# Estimates from a network trained on simulations for materials that may not exist (not first-principles results)

When the (121) facet of Pr3Li4Ge4 in Immm is calculated with an ML model of the study of adsorption in HSE06 (starting from r²SCAN's structures), the adsorption energy of O by HSE06 is -1.7 eV. When the (10-10) surface of Si6BP2 in P-6 is calculated with ML-RPBE, the adsorption energy of CH3 by RPBE is 0.0 eV. When the (10-14) facet of U3As3PdPt2 in P63/mmc is calculated with ML-RPBE, the adsorption energy of CH3 by RPBE is 0.5 eV. We ran ML-r2SCAN on the (001) facet of Ag3Ge in Pmmn and found that its adsorption energy of Cl by r2SCAN is -0.8 eV. We ran ML-r2SCAN on the (100) facet of Al3Y2 in P4/m and found that its adsorption energy of H by r2SCAN is -0.8 eV. When the (0001) facet of Ba8HfZr3 in R3m is calculated with ML-r2SCAN, the adsorption energy of H by r2SCAN is -0.8 eV. We ran an ML model of the study of adsorption in HSE06+D4 (starting from r²SCAN's structures) on the (0001) facet of PtZn in R-3m and found that its adsorption energy of N by HSE06+D4 is 1.6 eV. When the (010) facet of VSi6Tc5Ru4 in P-1 is calculated with ML-RPBE, the adsorption energy of CO by RPBE is -1.7 eV.